Predictions of a model fitted to DFT for known or invented materials (not calculations)

We ran ML-DFT (r2SCAN) on GeRhPt [I4mm] and found that its absorptive part ε2 of the complex permittivity for 633 nm light is 20.6. We ran ML-DFT (r2SCAN) on Ni4Rh [I4/m] and found that its vibrational free energy at 100 K is 33.7 meV/atom. When Mo2W24N25 [C222_1] is calculated with ML-DFT (PBEsol), the mass per unit volume is 15.6 g cm⁻³. When SrAl4As [P6/mmm] is calculated with ML-DFT (r2SCAN), the mass per unit volume is 3.42 g cm⁻³. We ran ML-DFT (r2SCAN) on AgCdAsS4 [I-4] and found that its energy separation to the next conduction band is 1.22 eV. We ran ML-DFT (r2SCAN) on V3Sb2GaN [Fd-3m] and found that its magnetisation μ0M is 0.007 T. When RhTaO4 [Cmcm] (at 300 K) is calculated with ML-DFT (r2SCAN), the percentage share of four-phonon interactions in the scattering of heat-conducting phonons is 4.03. We ran ML-DFT (r2SCAN) on YbCu4Sn3Pd [Pn-3] and found that its λ × ρ0 is 16.6 ×10⁻¹⁶ Ω m². We ran ML-DFT (r2SCAN) on La2YCoIn [P4/mmm] and found that its D(EF) is 0.90 per eV per atom. When YIn2Ga2Fe9C [P1] is calculated with ML-DFT (r2SCAN), the net magnetization is 1.344 μB/atom. When SrB5O7F3 [Cmc21] is calculated with ML-r²SCAN shifted to the HSE06 gap, the ideal solar cell efficiency η (thickness L = 0.5 μm, direct absorption) is 0.0 %. We ran ML-r²SCAN+rVV10 on RhIrS3 [R-3] and found that its splitting of the top two valence bands is 0.086 eV. We ran ML-DFT (r2SCAN) on CsDySb2Se5 [Pnma] (at 300 K) and found that its lattice thermal conductivity is 0.70 W m⁻¹ K⁻¹. When FeIrGaGe [P4_2/mmc] is calculated with ML-DFT (r2SCAN), the mean sound velocity vm is 2.27 km/s. When RaCuHf7O16 [P1] is calculated with ML-PBE0, the FM stabilisation energy against the most favourable competing order is 0 meV per magnetic atom. When Nb3Ti [Pm-3n] is calculated with ML-DFT (r2SCAN), the vibrational free energy at 100 K is 24.0 meV/atom.